Estimates, from a fitted model

# ML-estimated Debye temperature Θ_D [K]; ML-estimated melting point [K]; ML-estimated volume per atom [Å³]; ML-estimated thermal conductivity [W/(m K)]; ML-estimated Youngs modulus [GPa]
Ga4RhLaSi2 [P4/mmm], 337 1326 18.23 16.7 123
YSbAl, 280 1668 24.3 18.0 96
TaSr1.1562Ba0.0738Te3, 147 1495 31.1 0.57 39.9
YOBiS2 [P4/nmm], 239 1472 21.1 2.02 86
KAsP2S6, 207 709 24.3 1.16 22.9
Sc6AsSi5, 513 2027 18.34 18.3 177
HfPd2Ga, 188 1632 15.97 8.2 77
Mn3Sr2AsPO2, 284 1606 17.33 2.56 110
CdSrSe2S6, 214 798 24.7 0.85 36.2
GaP0.94Bi0.06, 406 1444 20.8 20.2 126
Ge0.16Sn0.84Sb4Te7, 169 811 31.8 0.71 47.3
Mg3Si9Y36N, 291 1597 27.3 1.31 88
CoDyB, 341 1585 14.60 15.3 142
PtY2Si2, 356 2048 19.77 10.7 170
AgMo6Se8 [R-3], 202 1372 20.4 1.59 60
HoGePt, 267 1983 18.89 15.3 153